Rough figures, taken from calculations and perturbed at random.

For P in place of As at the interface of Al0.25Ga0.75As on GaAs(001) (1.56×10¹⁴ per cm²), the energy change on moving the impurity from the interior of GaAs to the interior of Al0.25Ga0.75As expected from approximate r2SCAN meta-GGA is about 0.03 eV.
For the energy of segregation to the interface from within InP of Sc_Al or Sc_In at the In0.5Al0.5As/InP(001) interface (areal density 1.43 × 10¹⁴ cm⁻²), approximate r2SCAN meta-GGA yields about 0.1 eV.
With the approximate r2SCAN+rVV10 with HSE06 band edges functional, the conduction-band edge of SnSb2Te4 above that of PtSTe for SnSb2Te4 on PtSTe works out to -1.01 eV.
At the approximate HSE06 hybrid DFT level, the 3D migration barrier for Ge_i diffusion in diamond-cubic carbon (neutral, unpaired electrons: 2) (remark: If the spin changes on the way, to 0 unpaired electrons, the barrier in r2SCAN could be as low as 7.22 eV, or lower if opposite spins part; If the spin changes on the way, to 0 unpaired electrons, the barrier in HSE06 could be as low as 7.20 eV, or lower if opposite spins part) is 8.0 eV.
The binding energy Eb for (C_Si-Ga_Si)^{-} from C_Si^{0} + Ga_Si^{-} (isolated defects minus complex) obtained with approximate HSE06 hybrid DFT for a C_Si-Ga_Si pair in elemental silicon is about 0.31 eV.
Entry for a Σ3(112) grain boundary in Cu with C in hole 1 and C in hole 3 and its roomy atom taken out and its tight atom taken out: approximate r2SCAN (Ansatz, relaxing) segregation energy normalised per defect = about -0.85 eV.
We consider the junction between ZnTe and Hg0.0625Cd0.75Mg0.1875Se, coherently strained to (001)-oriented ZnTe, for which the approximate HSE06 with spin–orbit coupling valence-band edge of ZnTe above that of Hg0.0625Cd0.75Mg0.1875Se is 0.86 eV.
Approximate PBE0 transition level ε(+/-) measured from the VBM for a Li_Zn-S_O pair in zinc monoxide: about 1.19 eV.
Density functional theory with approximate HSE06 with spin–orbit coupling puts the valence-band edge of MgS above that of Zn0.8125Mg0.1875S0.1875Se0.8125 for MgS/Zn0.8125Mg0.1875S0.1875Se0.8125 on GaAs(001) at -1.34 eV.
System: the amorphous Ti0.50(Si,Ge)0.50 contact to Si0.5Ge0.5 with Ge replaced by P at film site 6 (neighbouring atoms 7 Ti, 1 Ge and 1 Si, sample 4); functional: approximate HSE06 with spin–orbit coupling; segregation energy E_seg from the bulk: about -1.17 eV.
[approximate r2SCAN (VASP, relaxed)] The segregation energy E_seg from the bulk for Al_Si at the a-Ti0.50Si0.50/Si contact (plane 4, site 1, 4 Si neighbours, sample 11) is -0.86 eV.
The approximate r2SCAN+rVV10 result for the W_sep of NiAl(110) bonded to NbC(001) is about 2.64 J/m2.
For interstitial H next to interstitial H in monoclinic HfO2 (P21/c), we find the approximate HSE06 hybrid DFT binding energy Eb for Fermi level at the conduction band minimum (isolated defects minus complex) to be about 0.40 eV.
For Sn for Si in plane 4 (site 1, with 4 Si as neighbours) at a contact of amorphous Ti0.50Si0.50 on Si, sample 14, the segregation energy E_seg from the bulk at the approximate r2SCAN (Ansatz, on VASP's structure, k points: 4, spin orbit: False) level of theory is about 0.18 eV.
Entry for a WTeSe/HfS2 heterobilayer: approximate r2SCAN+rVV10 with HSE06 band edges conduction-band edge of WTeSe above that of HfS2 = 0.90 eV.
Approximate r2SCAN meta-GGA | cadmium in palladium at 650 K | grain boundary segregation free energy | about -0.05 eV
